- Sr2AuAl6Si4 (space group P-1): ML-DFT (r2SCAN) product of electrical resistivity ρ and carrier mean free path λ 34.3 ×10⁻¹⁶ Ω m²
- LaPtFe2 (space group Cmmm): ML-r2SCAN+rVV10 product of electrical resistivity ρ and carrier mean free path λ 19.6 ×10⁻¹⁶ Ω m²
- FeAgAs6 (space group C2/m): ML-DFT (r2SCAN) product of electrical resistivity ρ and carrier mean free path λ 45.2 ×10⁻¹⁶ Ω m²
- K2NiAgBr6 (space group C222): ML-r2SCAN+U+rVV10 product of electrical resistivity ρ and carrier mean free path λ 88 ×10⁻¹⁶ Ω m²
- TaGaAl2 (space group I-4m2): ML-DFT (r2SCAN) product of electrical resistivity ρ and carrier mean free path λ 60.9 ×10⁻¹⁶ Ω m²
- Ta3SbSe3 (space group P63/m): ML-r2SCAN+rVV10 product of electrical resistivity ρ and carrier mean free path λ 48.9 ×10⁻¹⁶ Ω m²
- UFeGe4 (space group Pbam): ML-DFT (r2SCAN) product of electrical resistivity ρ and carrier mean free path λ 33.2 ×10⁻¹⁶ Ω m²
- AlZnFe2Ni6Rh2 (space group P3m1): ML-DFT (r2SCAN) product of electrical resistivity ρ and carrier mean free path λ 12.3 ×10⁻¹⁶ Ω m²
- V2AuGe4 (space group R-3m): ML-DFT (r2SCAN) product of electrical resistivity ρ and carrier mean free path λ 22.5 ×10⁻¹⁶ Ω m²
- La2Sn5Ga3 (space group Ibam): ML-DFT (r2SCAN) product of electrical resistivity ρ and carrier mean free path λ 20.3 ×10⁻¹⁶ Ω m²
- Ta2ZnIn3PtS9 (space group Cmcm): ML-r2SCAN+rVV10 product of electrical resistivity ρ and carrier mean free path λ 65 ×10⁻¹⁶ Ω m²
- Sc16AgSn7Sb7 (space group C2): ML-r2SCAN+rVV10 product of electrical resistivity ρ and carrier mean free path λ 66 ×10⁻¹⁶ Ω m²